# Machine-learning estimates for real and hypothetical materials

Ca1 Cu1 O2 (space group Cmcm, no. 63) / ML-r²SCAN / average linear thermal expansivity at T = 300 K: 12 ×10⁻⁶ K⁻¹